Estimates for ideal, clean interfaces

formula & method & remark & work of separation [J m-2] \\
\hline
hexagonal La (0001) grown on RuGa2 (010) & estimated r²SCAN+rVV10 & this method failed a lab check: work of separation & 2.97 \\
Pd7Se4 (010) grown on Mg3Sb2 (10-11) & estimated r²SCAN+rVV10 & this method failed a lab check: work of separation & 1.72 \\
Mo(110) on PtCoO2(11−20) (delafossite structure) & estimated r²SCAN+rVV10 & this method has passed no lab check, and failed one on pairs that react & 3.88 \\
β-W (110) grown on Sr4As2O (001) & estimated r²SCAN+rVV10 & this method failed a lab check: work of separation & 2.04 \\
Immm Ti3B4(001) on Fm-3m CaF2(110) & estimated r²SCAN+rVV10 & this method failed a lab check: work of separation & 0.97 \\
VTc (110) grown on Zr2InN (0001) & estimated r²SCAN+rVV10 & - & 4.76 \\
Ta2Se3 (10-1) grown on WC (10-10) & estimated r²SCAN+rVV10 & - & 0.61 \\
Fe (110) grown on CdO (100) & estimated r²SCAN+rVV10 & this method failed a lab check: work of separation & 1.94 \\
δ-NbN (100) grown on RbHoSe2 (10-14) & estimated r²SCAN+rVV10 & this method failed a lab check: work of separation & 0.83 \\
IrGe (001) grown on Ti3B4 (001) & estimated r²SCAN+rVV10 & - & 3.91 \\
Ti5Te4 (100) grown on Th (100) & estimated r²SCAN+rVV10 & - & 1.31 \\
CuS2 (110) grown on HfGeTe4 (010) & estimated r²SCAN+rVV10 & this method failed a lab check: work of separation & 0.31 \\
Ba4Sb2O (001) grown on MgCl2 (0001) & estimated r²SCAN+rVV10 & - & 0.18 \\
YIr2 (111) grown on YbIn (100) & estimated r²SCAN+rVV10 & - & 3.1 \\
RbLuSe2 (11-20) grown on Cu2S (102) & estimated r²SCAN+rVV10 & - & 0.7 \\
P-3m1 Nd2O2S(0001) on P-3m1 SrZn2P2(0001) & estimated r²SCAN+rVV10 & - & 1.58 \\